ML estimates for possibly hypothetical materials:

Calculations on orthorhombic Sc2GaCo3PtO (Amm2) with ML-DFT (r2SCAN) yield an electronic density of states N(EF) with SO coupling of 0.39 per eV per atom.
With ML-DFT (r2SCAN), we obtain for monoclinic VH2P3O10 (P2_1/c) an energy distance from the lowest conduction band to the next of 0.0 eV.
With ML-r2SCAN+U and HSE06, we obtain for tetragonal HgGa2O4 (P4_122) a total infrared intensity of 4737 km/mol.
With ML-r2SCAN+U, we obtain for tetragonal V3B7O12NOs (I-4c2) an atomic volume of 8.7 Å³/atom.
Calculations on orthorhombic gallium orthotantalate (GaTaO4) (Pnc2) with ML-DFT (r2SCAN) yield a wavenumber of the most intense infrared band of 450 cm-1.
With ML-r2SCAN+rVV10 with HSE06 band edges, we obtain for selenium-site fluorine (F_Se) in orthorhombic Al2HfSe5 (Pnma) (remark: further charges may be stable) a (-/0) acceptor level below the conduction band of 0.1 eV.
Calculations on rhombohedral Ta10SbRuW (R3m) with ML-DFT (r2SCAN) yield an intensity reflection coefficient at 450 nm of 56 %.
Calculations on tetragonal Mg2HgBeS4 (I-42m) with ML-DFT (r2SCAN) yield an elastic stiffness constant C33 of 86 GPa.
Calculations on tetragonal Pd2Ge2Al (I4/mmm) with ML-DFT (r2SCAN) (remark: probably metallic, and in good metals electrons carry most of the heat) yield a minimum lattice contribution to the thermal conductivity of 0.68 W/(m K).
Calculations on tetragonal CaPt2SiGe (P4/nmm) with ML-DFT (r2SCAN) yield a spectral width of the hyperbolic regime of 0.00 eV.
Calculations on the (11-22) surface of SrWTeO6 (P312) with ML-DFT (r2SCAN) yield a position of filled surface states above the valence band edge of 0.23 eV.
Calculations on cubic NiMn2S4 (Fd-3m) with ML-DFT (r2SCAN) yield a phonon free energy at 298 K of 3 meV per atom.
With ML-DFT (r2SCAN), we obtain for monoclinic YMg5Pd6 (P2/m) a bulk modulus of 98 GPa.
Calculations on orthorhombic HfTi2Ni6H8O15 (Cmcm) with ML-r2SCAN+U yield a predicted minimum vertical gap between the valence and conduction bands of 2.8 eV.
With ML-DFT (r2SCAN), we obtain for tetragonal ZrTaGe2Sb2 (P4mm) a ρ0λ along the best axis of 21 ×10⁻¹⁶ Ω m².
Calculations on SCu2Ir2 (I4/mmm) with ML-DFT (r2SCAN) yield a density of 13 g/cm³.